1. K2HgAsBr6 [P-43n]: ML-r2SCAN+rVV10 cohesive energy 2.47 eV/atom
2. Ce$_3$Hg [Pm$\bar{3}$m, #221]: ML-r2SCAN cohesive energy 3.32 eV/atom
3. AgMgInTe$_3$ [P4$_2$/m, #84]: ML-r2SCAN cohesive energy 2.77 eV/atom
4. LaSc6Al2 [P2/m]: ML-r2SCAN cohesive energy 4.09 eV/atom
5. Pb2AsOsO6 [C2/m]: ML-r2SCAN cohesive energy 4.53 eV/atom
6. BeLu$_2$CO$_2$ [P6$_3$mc, #186]: ML-r2SCAN cohesive energy 6.60 eV/atom
7. NaCu$_2$AsO$_4$ [I4/mcm, #140]: ML-r2SCAN+rVV10 cohesive energy 4.12 eV/atom
8. La$_2$SnAs [R$\bar{3}$m, #166]: ML-r2SCAN cohesive energy 4.79 eV/atom
9. Y3NiRh2Al3 [P-62m]: ML-r2SCAN cohesive energy 5.11 eV/atom
10. Mo$_2$Ni$_{17}$ [R$\bar{3}$m, #166]: ML-r2SCAN cohesive energy 4.73 eV/atom
11. CaScO(BO$_3$) [Pmc2$_1$, #26]: ML-r2SCAN cohesive energy 6.67 eV/atom
12. CsBC$_4$N$_4$ [I4$_1$/a, #88]: ML-r2SCAN cohesive energy 5.56 eV/atom